Estimates for ideal, clean interfaces

{"formula": "orthorhombic PtGe(001) on hexagonal MoN(10-10)", "xc": "ML-predicted r²SCAN+rVV10", "interface separation energy [J/m^2]": 2.3}
{"formula": "R-3m GaGeTe(0001) on P4/nmm LaOF(101)", "xc": "ML-predicted r²SCAN+rVV10", "interface separation energy [J/m^2]": 0.4}
{"formula": "orthorhombic Ru2Si(001) on monoclinic Zn2V2O7(110)", "xc": "ML-predicted r²SCAN+rVV10", "remark": "this method failed a lab check: work of separation", "interface separation energy [J/m^2]": 1.3}
{"formula": "rhombohedral RbTbSe2(10-14) on tetragonal GeO2(100)", "xc": "ML-predicted r²SCAN+rVV10", "interface separation energy [J/m^2]": 0.5}
{"formula": "cubic ScAs(100) on orthorhombic Sr2Sn(001)", "xc": "ML-predicted r²SCAN+rVV10", "remark": "this method failed a lab check: work of separation", "interface separation energy [J/m^2]": 0.8}
{"formula": "rhombohedral Ni3C(10-14) on orthorhombic RuB2(001)", "xc": "ML-predicted r²SCAN+rVV10", "interface separation energy [J/m^2]": 4.7}
{"formula": "Fm-3m RbBr(110) on P-3m1 Hf2N2S(01-11)", "xc": "ML-predicted r²SCAN+rVV10", "interface separation energy [J/m^2]": 0.3}
{"formula": "Pm-3n Nb3Te(100) on Fm-3m GeTe(100)", "xc": "ML-predicted r²SCAN+rVV10", "remark": "this method failed a lab check: work of separation", "interface separation energy [J/m^2]": 2.5}